{"compound": "RbPt₂In₂", "space_group": "#12", "method": "ML-DFT (r2SCAN)", "estimated band gap [eV]": 0.00}
{"compound": "YGaO₃", "space_group": "#15", "method": "ML-DFT (r2SCAN)", "electronic permittivity": 3.59}